Machine-learning estimates, not calculations

formula, system, method, pair binding energy (positive = bound) for (Re(Ga)-V(Ga))^{-} from Re(Ga)^{+} + V(Ga)^{2-} [eV]
GaAs (gallium arsenide), complex of a Re dopant on a Ga site and a Ga vacancy, surrogate HSE06, 1.22